Q: What does ML-r2SCAN give for WOs3B8 in P63/mmc?
A: The ΔHf is -0.29 eV per atom.

Q: What does ML-HSE06 give for NaCa2PdO4F in Pnma?
A: The ΔHf is -2.14 eV per atom.

Task: estimate the ML-PBEsol result for Na3NbSi3S3N2 in P-1.
Answer: ΔHf -0.88 eV per atom

Task: estimate the ML-r2SCAN result for Mg4O6Tc in No. 167.
Answer: ΔHf -2.53 eV per atom

Q: What does ML-r2SCAN+rVV10 give for Ca6N2Te3 in No. 139?
A: The ΔHf is -1.56 eV per atom.

Task: estimate the ML-r2SCAN result for CrSbZr in No. 139.
Answer: ΔHf -0.49 eV per atom

Q: What does ML-r2SCAN give for InMgPd4Sb3Zr3 in No. 1?
A: The ΔHf is -0.80 eV per atom.

Q: What does ML-r2SCAN give for H5Li2PtW in No. 8?
A: The ΔHf is -0.25 eV per atom.